| crystal | method | remark | density ρ [g/cm^3] |
|---|---|---|---|
| amorphous ZnO-SiO2-Ta2O5 (molar ratio 66:27.7:6.4) | ML-r2SCAN+rVV10 | a learned potential made the glass | 5.12 |
| amorphous Ca25Sb14Se61 | ML-r2SCAN+rVV10 | a learned potential made the glass | 4.46 |
| amorphous Ni71Si29 oxide | ML-r2SCAN+rVV10 | a learned potential made the glass | 4.28 |
| amorphous Nb2O5-Ga2O3-In2O3 (molar ratio 69:22:9) | ML-r2SCAN+rVV10 | a learned potential made the glass | 4.56 |
| amorphous ZnO-In2O3-SnO2-HfO2 (molar ratio 56.5:17.6:21.2:4.7) | ML-r2SCAN+rVV10 | a learned potential made the glass | 6.50 |
| amorphous Cu62Hf38 oxide | ML-r2SCAN+rVV10 | a learned potential made the glass | 7.66 |
| amorphous Zn61La39 oxide | ML-r2SCAN+rVV10 | a learned potential made the glass | 5.94 |
| amorphous Si0.6B0.4O1.02N0.52 | ML-r2SCAN+rVV10 | a learned potential made the glass | 2.27 |